Values estimated by a neural network for materials that may not exist:

formula, symmetry, method, remark, top optical phonon [cm⁻¹]
MnC2O4·2H2O, C2/c, ML-r2SCAN meta-GGA, without LO-TO splitting, 3485
BaBi₂P₂, "P6₃/mmc, No. 194", ML-r²SCAN+rVV10, without LO-TO splitting, 311
johannsenite (CaMnSi₂O₆), -, ML-r²SCAN+U, without LO-TO splitting, 1044
C14H16Tl2I6N6O8S2, C2/m, ML-r²SCAN+rVV10, without LO-TO splitting, 3661
SrMn₂CrF₈, "Cmmm, No. 65", ML-r²SCAN+U, without LO-TO splitting, 484
Hf₇MnP₂PbO₂₀, "P2₁/c, No. 14", ML-r2SCAN meta-GGA, without LO-TO splitting, 1024
ZnFe(Ag₂)F₅, "Imma, No. 74", ML-r²SCAN+U, without LO-TO splitting, 476
K₄Tl₄SeS₇, "R3m, No. 160", ML-r2SCAN meta-GGA, without LO-TO splitting, 290
Ni₄GeCO₈, "P3̄, No. 147", ML-r2SCAN meta-GGA, without LO-TO splitting, 1285
FeCoSiNi, "Immm, No. 71", ML-r2SCAN meta-GGA, without LO-TO splitting, 354
Ba4AlCu, F-43m, ML-r2SCAN meta-GGA, without LO-TO splitting, 171
Li3Mn3O8, P4332, ML-r2SCAN meta-GGA, without LO-TO splitting, 708
AcLa2Cu6, Pc, ML-r2SCAN meta-GGA, without LO-TO splitting, 195
Mg₄GeRuO₈, "Cmmm, No. 65", ML-r2SCAN meta-GGA, without LO-TO splitting, 741
KTi₅Te₈, "P3m1, No. 156", ML-r²SCAN+rVV10, without LO-TO splitting, 266
Ca5Nb4O15, P-3c1, ML-r2SCAN meta-GGA, without LO-TO splitting, 863